# Surrogate-model predictions for real and hypothetical materials (not first-principles results)

When the CdMgTe (56.25% Cd)/CdMgTe (68.75% Cd) interface, (110) orientation, at the in-plane lattice constant of CdSe₀.₁₈₇₅Te₀.₈₁₂₅ is calculated with ML-HSE06+SOC (remark: this method failed a lab check), the CBM of the second layer relative to the first layer is -0.11 eV.

When the In₀.₉₃₇₅Al₀.₀₆₂₅As₀.₉₃₇₅Sb₀.₀₆₂₅/In₀.₁₂₅Al₀.₈₇₅As₀.₁₂₅Sb₀.₈₇₅ interface, (001) orientation, at the in-plane lattice constant of InAs is calculated with ML-HSE06+SOC (remark: this method failed a lab check), the CBM of the second layer relative to the first layer is 1.30 eV.

We ran ML-HSE06+SOC on ZnSe/In0.0625Al0.9375As on Zn0.5Mg0.5Se(001) (remark: this method failed a lab check) and found that its CBM of the second layer relative to the first layer is 0.22 eV.

When the AlAs/InAlP (18.75% In) interface, (001) orientation, at the in-plane lattice constant of GaAs is calculated with ML-HSE06+SOC (remark: this method failed a lab check), the CBM of the second layer relative to the first layer is -0.26 eV.

When the In₀.₈₇₅Al₀.₁₂₅As₀.₃₁₂₅P₀.₆₈₇₅/Al₀.₅Ga₀.₅As₀.₅Sb₀.₅ interface, (001) orientation, at the in-plane lattice constant of InP is calculated with ML-HSE06+SOC (remark: this method failed a lab check), the CBM of the second layer relative to the first layer is 0.66 eV.

We ran ML-HSE06+SOC on the InAlP (62.5% In)/In₀.₁₂₅Al₀.₃₁₂₅Ga₀.₅₆₂₅As interface, (001) orientation, at the in-plane lattice constant of GaAs (remark: this method failed a lab check) and found that its CBM of the second layer relative to the first layer is -0.12 eV.

When the MgS/ZnSeTe (18.75% Te) interface, (001) orientation, at the in-plane lattice constant of ZnS₀.₀₆₂₅Te₀.₉₃₇₅ is calculated with ML-HSE06+SOC (remark: this method failed a lab check), the CBM of the second layer relative to the first layer is -0.68 eV.

We ran ML-HSE06+SOC on the In₀.₂₅Al₀.₇₅P₀.₈₇₅Sb₀.₁₂₅/Al₀.₉₃₇₅Ga₀.₀₆₂₅As₀.₅P₀.₃₇₅Sb₀.₁₂₅ interface, (001) orientation, at the in-plane lattice constant of Ge (remark: this method failed a lab check) and found that its CBM of the second layer relative to the first layer is 0.01 eV.

When the AlGaN (62.5% Al)/MgZnO (18.75% Mg) interface, (0001) orientation, at the in-plane lattice constant of GaN is calculated with ML-HSE06+SOC (remark: this method failed a lab check), the CBM of the second layer relative to the first layer is -0.90 eV.

We ran ML-HSE06+SOC on the InGaAs (25% In)/AlGaAs (6.25% Al) interface, (001) orientation, at the in-plane lattice constant of InP (remark: this method failed a lab check) and found that its CBM of the second layer relative to the first layer is 0.21 eV.

We ran ML-HSE06+SOC on the GaAs/In₀.₆₈₇₅Al₀.₃₁₂₅As₀.₁₂₅P₀.₈₇₅ interface, (001) orientation, at the in-plane lattice constant of InP (remark: this method failed a lab check) and found that its CBM of the second layer relative to the first layer is 0.43 eV.

We ran ML-HSE06+SOC on the InSb/InAlAs (93.75% In) interface, (110) orientation, at the in-plane lattice constant of GaSb (remark: this method failed a lab check) and found that its CBM of the second layer relative to the first layer is -0.74 eV.

We ran ML-HSE06+SOC on the AlGaN (87.5% Al)/In₀.₂₅Al₀.₅₆₂₅Ga₀.₁₈₇₅N interface, (101̄0) orientation, at the in-plane lattice constant of Al₀.₇₅Ga₀.₂₅N (remark: this method failed a lab check) and found that its CBM of the second layer relative to the first layer is -1.19 eV.

When the GaAsSb (75% Sb)/Al₀.₆₂₅Ga₀.₃₇₅As₀.₃₇₅Sb₀.₆₂₅ interface, (001) orientation, at the in-plane lattice constant of InP is calculated with ML-HSE06+SOC (remark: this method failed a lab check), the CBM of the second layer relative to the first layer is 0.36 eV.

We ran ML-HSE06+SOC on the AlGaAs (37.5% Al)/Zn₀.₃₇₅Mg₀.₆₂₅S₀.₈₇₅Se₀.₁₂₅ interface, (001) orientation, at the in-plane lattice constant of InP (remark: this method failed a lab check) and found that its CBM of the second layer relative to the first layer is 0.25 eV.

We ran ML-HSE06+SOC on GaAs0.875Sb0.125/In0.3125Al0.6875As0.25P0.75 on GaAs(110) (remark: this method failed a lab check) and found that its CBM of the second layer relative to the first layer is 0.09 eV.

We ran ML-HSE06+SOC on the SiGe (31.25% Ge)/InAsP (56.25% P) interface, (001) orientation, at the in-plane lattice constant of InP (remark: this method failed a lab check) and found that its CBM of the second layer relative to the first layer is 0.14 eV.

When the ZnSTe (68.75% Te)/In₀.₂₅Ga₀.₇₅As₀.₄₃₇₅P₀.₅₆₂₅ interface, (001) orientation, at the in-plane lattice constant of In₀.₃₁₂₅Ga₀.₆₈₇₅As is calculated with ML-HSE06+SOC (remark: this method failed a lab check), the CBM of the second layer relative to the first layer is -0.46 eV.

When the InAs/In₀.₁₂₅Al₀.₈₁₂₅Ga₀.₀₆₂₅As₀.₅Sb₀.₅ interface, (110) orientation, at the in-plane lattice constant of In₀.₅₆₂₅Ga₀.₄₃₇₅As is calculated with ML-HSE06+SOC (remark: this method failed a lab check), the CBM of the second layer relative to the first layer is 1.01 eV.

When the In₀.₂₅Al₀.₅Ga₀.₂₅Sb/InGaSb (12.5% In) interface, (001) orientation, at the in-plane lattice constant of GaSb is calculated with ML-HSE06+SOC (remark: this method failed a lab check), the CBM of the second layer relative to the first layer is -0.48 eV.

When the AlAsSb (93.75% Sb)/AlSb interface, (001) orientation, at the in-plane lattice constant of In₀.₃₇₅Al₀.₆₂₅As is calculated with ML-HSE06+SOC (remark: this method failed a lab check), the CBM of the second layer relative to the first layer is -0.03 eV.

We ran ML-HSE06+SOC on ZnS0.125Te0.875/AlAs on Zn0.625Mg0.375Se(001) (remark: this method failed a lab check) and found that its CBM of the second layer relative to the first layer is -0.50 eV.

We ran ML-HSE06+SOC on In0.0625Ga0.9375As0.375Sb0.625/Al0.6875Ga0.3125As0.375Sb0.625 on In0.55Ga0.45As(001) (remark: this method failed a lab check) and found that its CBM of the second layer relative to the first layer is 0.48 eV.

We ran ML-HSE06+SOC on the GaP/SiGe (96.875% Ge) interface, (001) orientation, at the in-plane lattice constant of GaAs (remark: this method failed a lab check) and found that its CBM of the second layer relative to the first layer is 0.03 eV.

When the GaP/AlGaSb (6.25% Al) interface, (001) orientation, at the in-plane lattice constant of In₀.₇₅Al₀.₂₅As is calculated with ML-HSE06+SOC (remark: this method failed a lab check), the CBM of the second layer relative to the first layer is 0.66 eV.

When the ZnS₀.₅₆₂₅Se₀.₁₂₅Te₀.₃₁₂₅/In₀.₀₆₂₅Al₀.₅Ga₀.₄₃₇₅As₀.₃₇₅Sb₀.₆₂₅ interface, (001) orientation, at the in-plane lattice constant of GaAs is calculated with ML-HSE06+SOC (remark: this method failed a lab check), the CBM of the second layer relative to the first layer is 0.06 eV.

When the InGaAs (68.75% In)/GaAsSb (56.25% Sb) interface, (001) orientation, at the in-plane lattice constant of In₀.₇₅Ga₀.₂₅As is calculated with ML-HSE06+SOC (remark: this method failed a lab check), the CBM of the second layer relative to the first layer is 0.53 eV.

We ran ML-HSE06+SOC on the GaAsSb (68.75% Sb)/GaSb interface, (110) orientation, at the in-plane lattice constant of GaSb (remark: this method failed a lab check) and found that its CBM of the second layer relative to the first layer is 0.48 eV.

We ran ML-HSE06+SOC on the InGaAs (43.75% In)/InGaP (62.5% In) interface, (001) orientation, at the in-plane lattice constant of GaAs (remark: this method failed a lab check) and found that its CBM of the second layer relative to the first layer is 0.38 eV.

We ran ML-HSE06+SOC on the Al₀.₆₈₇₅Ga₀.₃₁₂₅P₀.₃₇₅Sb₀.₆₂₅/InP interface, (001) orientation, at the in-plane lattice constant of Zn₀.₆₂₅Cd₀.₃₇₅Se (remark: this method failed a lab check) and found that its CBM of the second layer relative to the first layer is -0.53 eV.

When the Al₀.₅Ga₀.₅P₀.₅₆₂₅Sb₀.₄₃₇₅/Si₀.₂₁₈₇₅Ge₀.₆₈₇₅Sn₀.₀₉₃₇₅ interface, (001) orientation, at the in-plane lattice constant of Ge is calculated with ML-HSE06+SOC (remark: this method failed a lab check), the CBM of the second layer relative to the first layer is -0.06 eV.

When the GaAsSb (43.75% Sb)/InGaAs (12.5% In) interface, (001) orientation, at the in-plane lattice constant of GaSb is calculated with ML-HSE06+SOC (remark: this method failed a lab check), the CBM of the second layer relative to the first layer is -0.25 eV.